Surrogate-model predictions

Within ML-estimated HSE06, Cr_int in charge state 0 in zinc-blende BAs is found to have a rate-limiting migration barrier of 2.29 eV. Zn-site Sn with an adjacent Zn vacancy in the -2 charge state in wurtzite ZnO was studied in surrogate r2SCAN, where its migration energy equals 1.34 eV. Within ML-estimated HSE06, interstitial As diffusion in LiTaO3 (R3c) (rhombohedral, charge +5) is found to have a long-range migration barrier of 3.37 eV. Interstitially diffusing C in charge state 0 in tetragonal ZrO2 was studied in ML-predicted r2SCAN, where its energy barrier for diffusion (excluding formation) equals 1.62 eV. Interstitially diffusing Br in charge state +3 in HfO2 (monoclinic) was studied in ML-estimated r2SCAN, where its hopping barrier for long-range diffusion equals 2.39 eV. Within ML-estimated HSE06, the -4 state of Cd_Al with a neighbouring V_Al in Al2O3 (C2/m) (θ-phase) is found to have a diffusion barrier of 2.42 eV. Zr(Zn) diffusing via V(Zn) in charge state 0 in ZnTe (zinc-blende) was studied in surrogate r2SCAN, where its kinetic barrier to long-range diffusion equals 1.45 eV. Diffusing Ti interstitials in the +4 charge state in ZnS (F-43m) (zinc-blende) was studied in ML-predicted r2SCAN, where its migration barrier equals 1.83 eV. Interstitial boron diffusion in Y2O3 (Ia-3) (bixbyite, charge -1) was studied in ML-r2SCAN, where its migration barrier equals 1.96 eV. Within estimated r2SCAN, the B interstitial in charge state -1 in InGaAs2 (ordered zinc-blende) is found to have a migration barrier of 0.98 eV. Zr on the Si site paired with a Si vacancy in the +4 charge state in SiC (P63mc) (4H) was studied in estimated r2SCAN, where its kinetic barrier to long-range diffusion equals 4.26 eV. Interstitial Pt carrying total charge +2 in InP (F-43m) (zinc-blende) was studied in ML-estimated HSE06, where its migration barrier equals 1.05 eV. Within estimated HSE06, Co interstitial in charge state +3 in GeO2 (α-quartz) is found to have a rate-limiting migration barrier of 0.41 eV.